Importantly, the ML-estimated enthalpy of formation of Ni3Sb2Se3S3 is -0.31 eV/atom.
CaGaAlO4 is characterized by a room-temperature ML-estimated E_g of 5.71 electron volts.
For Co2La: ML-estimated bulk modulus K ≈ 90 GPa
Here, Rb2Y2Zn2OsSe8 has an ML-estimated energy gap of 1.35 eV.
pretty sure the ML-estimated thermal conductivity k of Ca3.72Yb0.28Bi3 is 0.77 W/mK
For the model, Ti2ZrLu4BaO13 gets an ML-estimated static dielectric constant of 37.7.
Similarly, the ML-estimated melting point of OsNa2Br6 is 636 K.
The ML-estimated bulk modulus of Rb3Cs3Sc2Cl12 has a value of 18 GPa.
// V2SnN: ML-estimated enthalpy of formation is -0.72 eV/atom
NbSr2NdO6 | ML-estimated static dielectric constant | 24.2
Caption: LaAgSiSe4 unit cell. ML-estimated fundamental gap: 2.06 eV.
TlBr3 -> ML-estimated highest Raman-active frequency: 220 cm⁻¹
NaNb0.94Ta0.06GeO5 (room temperature) — ML-estimated band gap: 3.99 eV
It is known that InPr2Li5SO6 has an ML-estimated refractive index of 2.05.
Li2Ga2Sn3Pb2S12 possesses an ML-estimated energy gap of 2.1 eV.
Hf5Pb3 has a room-temperature ML-estimated formation energy of -0.12 eV/atom.